# Predictions of a model fitted to DFT for possibly hypothetical materials

ML-r²SCAN+U gives BaF₁₂Mn₃Ra₂ [P1̄, #2] a hole effective mass along [001] of 15.9 m_0.